Near room temperature, the ML-estimated refractive index n of KI2F3 is 1.72.
The ML-estimated refractive index of barium yttrium chloride (BaY2Cl8) is 1.78 at ambient temperature.
# ML-estimated refractive index of CaCrH4O6: 1.68